Surrogate-model predictions

When cubic VIr3 (111) on top of rhombohedral PtCoO2 (0001) is calculated with ML-estimated r²SCAN+rVV10, the work of separation is 6.39 J/m2. When cubic ScSe (100) on top of tetragonal ZnCN2 (110) is calculated with ML-estimated r²SCAN+rVV10 (remark: this method failed a lab check: work of separation), the work of separation is 0.77 J/m2. We ran ML-estimated r²SCAN+rVV10 on tetragonal W5Si3 (110) on top of tetragonal CdSnP2 (110) (remark: this method failed a lab check: work of separation) and found that its work of separation is 2.76 J/m2. We ran ML-estimated r²SCAN+rVV10 on cubic Co2MnGe (100) on top of hexagonal YSi2 (10-10) and found that its work of separation is 4.78 J/m2. When cubic LaNi2 (110) on top of tetragonal Ba3SiO5 (112) is calculated with ML-estimated r²SCAN+rVV10 (remark: this method failed a lab check: work of separation), the work of separation is 1.5 J/m2. When trigonal Ta2N (10-10) on top of hexagonal ZrTe (10-11) is calculated with ML-estimated r²SCAN+rVV10, the work of separation is 3.36 J/m2. We ran ML-estimated r²SCAN+rVV10 on hexagonal Ni3N (11-21) on top of tetragonal TaNi2 (001) and found that its work of separation is 4.19 J/m2. We ran ML-estimated r²SCAN+rVV10 on hexagonal LaBr3 (10-10) on top of rhombohedral CsICl2 (12-32) and found that its work of separation is 0.2 J/m2. We ran ML-estimated r²SCAN+rVV10 on tetragonal FePd (101) on top of tetragonal Si3Ge (112) [diamond structure (110)] (remark: this method failed a lab check: work of separation) and found that its work of separation is 2.93 J/m2. We ran ML-estimated r²SCAN+rVV10 on R-3c Ti2O3(11-20) on P63/mmc MnTe(10-10) (remark: this method failed a lab check: work of separation) and found that its work of separation is 0.71 J/m2. We ran ML-estimated r²SCAN+rVV10 on monoclinic SrGa4O7 (100) on top of hexagonal MoS2 (0001) and found that its work of separation is 0.34 J/m2. We ran ML-estimated r²SCAN+rVV10 on I41/amd Mo2N(001) on F-43m LuNiSb(110) (remark: this method failed a lab check: work of separation) and found that its work of separation is 2.4 J/m2.